Machine-learning estimates, not calculations

| crystal | method | remark | result |
|---|---|---|---|
| P6/mmm YCu5(10-10) on I4/mcm Zr2Ni(101) | estimated r2SCAN+rVV10 | - | separation work 3.15 J m⁻² |
| hexagonal YB2(11-20) with a tetragonal In(110) overlayer | estimated r2SCAN+rVV10 | - | separation work 2.05 J m⁻² |
| I4/mmm NbPd3(001) on Pmc21 AlInN2(100) [wurtzite (11-20)] | estimated r2SCAN+rVV10 | this method failed a lab check: work of separation | separation work 4.2 J m⁻² |
| cubic MgSe2(110) with an orthorhombic NiSb2(101) overlayer | estimated r2SCAN+rVV10 | this method failed a lab check: work of separation | separation work 0.71 J m⁻² |
| rhombohedral Ca2Pt3O8(0001) with a hexagonal CuS(0001) overlayer | estimated r2SCAN+rVV10 | this method failed a lab check: work of separation | separation work 1.2 J m⁻² |
| K(110) on TiSi2(010) (C49 structure) | estimated r2SCAN+rVV10 | this method has passed no lab check, and failed one on pairs that react | ideal work of separation (W_sep) 0.97 J m⁻² |
| tetragonal YB4(100) with a cubic NiAl(111) overlayer | estimated r2SCAN+rVV10 | - | separation work 3.23 J m⁻² |
| Os(0001)/LaAlO3(11−20) interface | estimated r2SCAN+rVV10 | this method failed a lab check: a work of adhesion's change between two substrates | ideal work of separation (W_sep) 1.54 J m⁻² |
| tetragonal Ta3B2(100) with an orthorhombic Pt2Ge3(100) overlayer | estimated r2SCAN+rVV10 | - | separation work 5.85 J m⁻² |
| Fm-3m Cu(110) on R-3m RbErS2(0001) | estimated r2SCAN+rVV10 | this method failed a lab check: work of separation | separation work 0.35 J m⁻² |
| tetragonal InGaP2(100) [zincblende (110)] with a cubic SrTiO3(100) overlayer | estimated r2SCAN+rVV10 | - | separation work 0.76 J m⁻² |
| cubic YbHg(100) with a cubic Ca(100) overlayer | estimated r2SCAN+rVV10 | - | separation work 1.69 J m⁻² |
| rhombohedral PdCoO2(0001) with a cubic Th(111) overlayer | estimated r2SCAN+rVV10 | - | separation work 5.64 J m⁻² |
| rhombohedral Sr2NI(10-14) with a hexagonal Nd(0001) overlayer | estimated r2SCAN+rVV10 | this method failed a lab check: work of separation | separation work 0.91 J m⁻² |
| CuPd(110) on CaWO4(112) (scheelite structure) | estimated r2SCAN+rVV10 | this method failed a lab check: a work of adhesion's change between two substrates | ideal work of separation (W_sep) 0.79 J m⁻² |
| hexagonal Nb2GaC(0001) with a hexagonal Tc(10-10) overlayer | estimated r2SCAN+rVV10 | - | separation work 5.43 J m⁻² |
| orthorhombic V2MoO8(010) with a trigonal PtS2(0001) overlayer | estimated r2SCAN+rVV10 | - | separation work 0.28 J m⁻² |
| Fm-3m Co2MnSi(110) on Cmmm Nb5B6(010) | estimated r2SCAN+rVV10 | - | separation work 4.39 J m⁻² |
| hexagonal ScTe(10-11) with a tetragonal TaO2(110) overlayer | estimated r2SCAN+rVV10 | - | separation work 1.95 J m⁻² |
| Cmcm YGe(001) on P-62m TaN(10-10) | estimated r2SCAN+rVV10 | - | separation work 3.77 J m⁻² |
| orthorhombic Sr2Si(001) with a hexagonal YB2(10-11) overlayer | estimated r2SCAN+rVV10 | this method failed a lab check: work of separation | separation work 1.28 J m⁻² |
| cubic ScB12(110) with a cubic HoTl(110) overlayer | estimated r2SCAN+rVV10 | - | separation work 3.23 J m⁻² |
| tetragonal Zr3GeO8(001) with a cubic Cu3Au(100) overlayer | estimated r2SCAN+rVV10 | this method failed a lab check: work of separation | separation work 1.25 J m⁻² |
| hexagonal Lu(0001) with a tetragonal Ir3Si(101) overlayer | estimated r2SCAN+rVV10 | - | separation work 4.98 J m⁻² |